LiCa2Mn3Sn2F15 (space group I-42m) by ML-r2SCAN+U => stiffness coefficient c13 49 GPa